ML estimates for known or invented materials (not simulated directly)

| compound | space group | method | bulk-to-shear modulus ratio |
|---|---|---|---|
| NbSbO4 | I41md | ML-r2SCAN | 2.58 |
| MgPd3 | P4/mmm | ML-r2SCAN | 3.45 |
| Sc4CuTe3 | Cmmm | ML-r2SCAN+rVV10 | 2.09 |
| N8H12Br2S | C2/c | ML-r2SCAN+rVV10 | 2.66 |